formula, space group, theory, resistivity times mean free path along worst axis [×10⁻¹⁶ Ω m²]
Tb2Mn3Ag9P7, "P-6, No. 174", ML-r²SCAN, 291